Learned estimates of DFT results for real and hypothetical materials (not simulated directly)

- Na$_2$LaAcS$_4$ [P2/m, #10]: ML-r²SCAN+rVV10 transverse elastic wave velocity v$_t$ 2.4 km/s
- RbTaO$_4$ [I4$_1$md, #109]: ML-r²SCAN+U transverse elastic wave velocity v$_t$ 2.1 km/s
- LaMgAg$_4$Zn$_2$ [Cm, #8]: ML-r2SCAN transverse elastic wave velocity v$_t$ 1.6 km/s
- Pt2MnZn [Cmcm]: ML-r2SCAN transverse elastic wave velocity v$_t$ 2.2 km/s
- ordered Y$_3$In$_{0.75}$Al$_{0.25}$ [P4/mmm, #123]: ML-r2SCAN transverse elastic wave velocity v$_t$ 2.5 km/s
- Zn$_4$Al$_6$O$_{12}$Se [I-43m, #217]: ML-r2SCAN transverse elastic wave velocity v$_t$ 3.6 km/s
- Sr$_2$Ag$_4$Mo$_3$Al [P-4m2, #115]: ML-r2SCAN transverse elastic wave velocity v$_t$ 2.0 km/s
- Ni$_2$Pd$_5$Pt$_2$ [C2/m, #12]: ML-r2SCAN transverse elastic wave velocity v$_t$ 2.2 km/s
- La2TaAgAs2O2 [P-4m2]: ML-r2SCAN transverse elastic wave velocity v$_t$ 2.2 km/s
- Li$_2$GeO$_3$ [C2/c, #15]: ML-r2SCAN transverse elastic wave velocity v$_t$ 4.4 km/s
- Y$_3$ScSb$_4$ [Cmmm, #65]: ML-r2SCAN transverse elastic wave velocity v$_t$ 2.6 km/s
- Hf$_3$Ti$_2$Mn [Cmmm, #65]: ML-r2SCAN transverse elastic wave velocity v$_t$ 2.4 km/s
- Pt$_5$CoGe [P4/mmm, #123]: ML-r2SCAN transverse elastic wave velocity v$_t$ 2.2 km/s
- La$_3$MnZn$_2$ [P4/mmm, #123]: ML-r2SCAN transverse elastic wave velocity v$_t$ 1.9 km/s
- CaIn$_2$ [I4$_1$/amd, #141]: ML-r2SCAN transverse elastic wave velocity v$_t$ 2.1 km/s
- Zr$_4$PdZn$_{11}$ [P4mm, #99]: ML-r2SCAN transverse elastic wave velocity v$_t$ 2.5 km/s
- Zn$_2$W$_3$O$_8$ [P6$_3$mc, #186]: ML-r²SCAN+U transverse elastic wave velocity v$_t$ 2.9 km/s
- ZrNb$_3$Rh$_6$ [P2$_1$/m, #11]: ML-r2SCAN transverse elastic wave velocity v$_t$ 2.6 km/s
- BaCuScSe$_3$ [Pnma, #62]: ML-r2SCAN transverse elastic wave velocity v$_t$ 2.4 km/s
- Ti$_3$N$_2$C [P6$_3$/mmc, #194]: ML-r2SCAN transverse elastic wave velocity v$_t$ 6.1 km/s
- Ac$_6$PtP$_2$S$_3$ [R3m, #160]: ML-r²SCAN+rVV10 transverse elastic wave velocity v$_t$ 2.1 km/s
- La3As2Se [Immm]: ML-r²SCAN+rVV10 transverse elastic wave velocity v$_t$ 2.7 km/s
- ScTiGa$_6$ [P4/mmm, #123]: ML-r2SCAN transverse elastic wave velocity v$_t$ 2.3 km/s
- SrTeSi2O6 [C2/c]: ML-r²SCAN+U transverse elastic wave velocity v$_t$ 3.1 km/s
- Ni$_9$RuGe$_2$ [P4/mmm, #123]: ML-r2SCAN transverse elastic wave velocity v$_t$ 3.1 km/s
- Fe$_2$Au$_2$Mn [C2/m, #12]: ML-r2SCAN transverse elastic wave velocity v$_t$ 1.8 km/s
- Sc$_6$ZnNiBi$_6$ [P-3m1, #164]: ML-r2SCAN transverse elastic wave velocity v$_t$ 2.0 km/s
- Li$_2$Ca(SeO$_4$)$_2$ [P2$_1$/c, #14]: ML-r²SCAN+U transverse elastic wave velocity v$_t$ 2.8 km/s
- BiCrZnO6 [Cmm2]: ML-r²SCAN+U transverse elastic wave velocity v$_t$ 3.0 km/s
- CuWTeO$_6$ [P2$_1$2$_1$2, #18]: ML-r²SCAN+rVV10 transverse elastic wave velocity v$_t$ 2.4 km/s
- La2MgPt4Si3 [P-4m2]: ML-r2SCAN transverse elastic wave velocity v$_t$ 2.0 km/s
- Ba2ScInSe5 [Cmc21]: ML-r²SCAN+rVV10 transverse elastic wave velocity v$_t$ 2.1 km/s